Machine-learning estimates, not calculations

ML-estimated HSE06 predicts that Li on Al's site next to W on Al's site in α-Al2O3 [R-3c] (remark: shallow levels aren't counted) has an ε(1-/2-) − Ev of 6.15 eV.

ML-predicted HSE06 predicts that the (Be_Mg–Ti_Mg) defect complex in MgO (remark: shallow levels aren't counted) has an ε(1+/0) − Ev of 4.8 eV.

estimated HSE06 gives the (P_Si–Sb_C) defect complex in zincblende SiC (remark: shallow levels aren't counted) an ε(2+/1+) − Ev of 1.97 eV.

ML-estimated HSE06 predicts that the (N_O–Ni_i) defect complex in wurtzite BeO (remark: shallow levels aren't counted) has an ε(0/1-) − Ev of 6.05 eV.

estimated HSE06 gives the (Al_i–Ni_i) defect complex in AlN (remark: shallow levels aren't counted) an ε(1+/0) − Ev of 4.71 eV.

ML-estimated HSE06 gives the (W_Hf–Be_i) defect complex in ferroelectric orthorhombic HfO2 (remark: shallow levels aren't counted) an ε(4-/6-) − Ev of 5.95 eV.

estimated HSE06 predicts that the (In_Ga–Sr_Ga) defect complex in GaN (remark: shallow levels aren't counted) has an ε(0/1-) − Ev of 0.69 eV.

ML-predicted HSE06 gives Y on In's site next to interstitial Cu in bixbyite In2O3 [Ia-3] (remark: shallow levels aren't counted) an ε(2+/1+) − Ev of 1.46 eV.